Surrogate-model predictions

estimated hybrid DFT (HSE06) run on c-In2O3, Mn–Fe complex (Mn_{i}–Fe_{In}) (remark: shallow levels aren't counted) finished: triple donor level (+3/+2) above Ev = 1.04 eV
ML-DFT (r2SCAN) run on SrTiO3 (I4/mcm), I migration by the interstitial mechanism, tetragonal, charge -1 finished: migration barrier = 1.25 eV
ML-hybrid DFT (HSE06) run on ZnGaInO4 (P2/m), Ti–Ge complex (Ti_{Ga}–Ge_{Zn}), ordered alloy phase finished: E_bind (energy cost of separating the pair) for neutral pair from neutral constituents = -0.59 eV
ML-hybrid DFT (HSE06) run on Si2N2O (Cmc21), H–Mo complex (H_{i}–Mo_{Si}) finished: E_bind (energy cost of separating the pair) for (Mo_{Si}–H_{i})^× formed from Mo_{Si}^× + H_{i}^× = 1.65 eV
estimated hybrid DFT (HSE06) run on beta-Ga2O3 (C2/m), Na–Hf complex (Na_{i}–Hf_{Ga}) finished: E_bind (energy cost of separating the pair) for Fermi level at the host's own trapped hole's level = -0.34 eV
ML-estimated hybrid DFT (HSE06) run on 4H-SiC (P63mc), Au–Al complex (Au_{C}–Al_{Si}) finished: E_bind (energy cost of separating the pair) for EF at the CBM = -0.9 eV
estimated hybrid DFT (HSE06) run on alpha-Al2O3, Be–Si complex (Be_{i}–Si_{Al}) (remark: shallow levels aren't counted) finished: transition level (+1/-1) above Ev = 6.57 eV
estimated hybrid DFT (HSE06) run on zinc-blende GaAs (F-43m), Cl–C complex (Cl_{i}–C_{As}) (remark: shallow levels aren't counted) finished: double acceptor level (-1/-2) above Ev = 1.19 eV
ML-predicted hybrid DFT (HSE06) run on zinc-blende GaP (F-43m), Si–Mn complex (Si_{Ga}–Mn_{Ga}) finished: E_bind (energy cost of separating the pair) for EF at the CBM = 0.75 eV
ML-hybrid DFT (HSE06) run on ordered Hf0.5Zr0.5O2 (Pc), Li–Al complex (Li_{Hf}–Al_{Hf}), ordered alloy phase finished: E_bind (energy cost of separating the pair) for (Al_{Hf}–Li_{Hf})^× formed from Al_{Hf}^× + Li_{Hf}^× = 1.44 eV
estimated hybrid DFT (HSE06) run on diamond cubic Si, Zn–Ag complex (Zn_{Si}–Ag_{Si}) (remark: shallow levels aren't counted) finished: acceptor level (0/-1) below Ec = 0.72 eV
estimated hybrid DFT (HSE06) run on HfO2 (P21/c), Cu migration by the vacancy mechanism, monoclinic, on Hf's site, paired with a vacancy of Hf, charge -6 finished: migration barrier = 2.28 eV